Task: estimate the ML-r2SCAN result for a neutral O vacancy in Ga5As3O3 in Cm (O-rich).
Answer: formation enthalpy 3.55 eV

Task: estimate the ML-r2SCAN result for the point defect V$_\text{F}$[0] in orthorhombic RbPd$_2$F$_5$ in Imma (in the fluorine-rich limit).
Answer: formation enthalpy 3.61 eV

Q: What does ML-r2SCAN give for the point defect V$_\text{Al}$[0] in orthorhombic K$_8$Al$_9$Ga$_3$Pd$_6$F$_2$ in Cmmm (in the aluminum-rich limit)?
A: The formation enthalpy is 1.99 eV.

Q: What does ML-r2SCAN give for the point defect V$_\text{Ru}$[0] in hexagonal Ru$_6$PdP$_4$ in P-6m2 (in the ruthenium-rich limit)?
A: The formation enthalpy is 0.75 eV.

Task: estimate the ML-r2SCAN result for a neutral Ag vacancy in Rb5AgP2 in P63/mmc (Ag-rich).
Answer: formation enthalpy 1.34 eV

Q: What does ML-r²SCAN+rVV10 give for the point defect V$_\text{Te}$[0] in monoclinic In$_2$Te$_5$ in C2/c (in the tellurium-rich limit)?
A: The formation enthalpy is 1.00 eV.

Q: What does ML-r2SCAN give for the neutral mercury vacancy (V_Hg) in Cu2HgSnTe4 in I-42m (Hg-rich)?
A: The formation enthalpy is 0.68 eV.

Task: estimate the ML-r2SCAN result for the point defect V$_\text{P}$[0] in monoclinic Sm$_2$AlP$_3$ in C2/c (in the phosphorus-rich limit).
Answer: formation enthalpy 2.47 eV